Crystal; Space group; Case; Theory; Remark; Result
Ba2PdCu3Mg4; P-4m2; -; ML-DFT (r2SCAN); -; Debye temperature θ_D 193 K
YAl7N8; Cm; Mn on Y's site; ML-hybrid DFT (HSE06); further charges may be stable; (0/+) CTL below the CBM 2.9 eV
Mg₃Al₈Si₃P₁₄(101) surface; P1; -; ML-r2SCAN+rVV10; -; estimated surface electronic gap 1.2 eV
C₁₈H₁₀MnN₆Pd; Pnnm; -; ML-r2SCAN+rVV10; -; conduction-band effective mass along c 2.5 mₑ
Zr₂NbC₃(101̄2) surface; P3̄m1; -; ML-DFT (r2SCAN); -; isotropic surface stress f (tensile positive) 3.1 N/m
Ba₅Sb₂Se₂; Ima2; vanadium at the selenium position; ML-r2SCAN+rVV10, against HSE06's band edges; -; deepest defect energy level (above the VBM or below the CBM, whichever is closer) 0.6 eV
La₅InN₆; C2/m; -; ML-r2SCAN shifted to the HSE06 gap; -; optical anisotropy Δn in the long-wavelength limit 0.04
a-Ge₁₈Ga₆Te₇₆; -; -; ML-r2SCAN+rVV10; a learned potential made the glass; mean coordination number 3
HfPt₃Zn₂; P3̄m1; -; ML-DFT (r2SCAN); -; interband imaginary permittivity ε″ at 0.5 eV 112
CTc₂Ge; Fm3̄m; -; ML-DFT (r2SCAN); -; theoretical density 10 g/cm3
HgBeS₂; P4̄m2; -; ML-hybrid DFT (HSE06); -; estimated E_g (with SOC) 2.0 eV
TeRhP₂; Cm; -; ML-r2SCAN+rVV10; -; unscreened free-carrier plasma energy ħω_p 3.6 eV